Estimated by a model fitted to DFT

When the TiC(100)/ZrSi$_{2}$(001) interface is calculated with estimated r²SCAN+rVV10, the ideal work of separation (W$_{sep}$) is 2.5 J/m^2.
We ran estimated r²SCAN+rVV10 on F-43m GaAs(111)B on Fm-3m Mg2Sn(111) and found that its ideal work of separation (W$_{sep}$) is 1.3 J/m^2.
We ran estimated r²SCAN+rVV10 on the La$_{2}$O$_{3}$(0001)–Ca(111) interface (remark: this method failed a lab check: a work of adhesion's change between two substrates) and found that its separation work is 1.1 J/m^2.
When Al(111) on Ga2O3(0001) (corundum structure) is calculated with estimated r²SCAN+rVV10 (remark: this method failed a lab check: a work of adhesion's change between two substrates), the separation work is 1.7 J/m^2.
When the ScS(100)/BiS$_{2}$(110) interface is calculated with estimated r²SCAN+rVV10 (remark: this method failed a lab check: work of separation), the ideal work of separation (W$_{sep}$) is 1 J/m^2.
When the WO$_{3}$(−101)–Pt(001) interface is calculated with estimated r²SCAN+rVV10 (remark: this method failed a lab check: a work of adhesion's change between two substrates), the separation work is 0.6 J/m^2.
We ran estimated r²SCAN+rVV10 on Pt(001) on GaN(11−20) (wurtzite structure) (remark: this method failed its lab check) and found that its separation work is 2.6 J/m^2.
We ran estimated r²SCAN+rVV10 on the 1T'-MoTe$_{2}$(001)/KAuO$_{2}$(001) interface (remark: this method failed a lab check: work of separation) and found that its ideal work of separation (W$_{sep}$) is 0.3 J/m^2.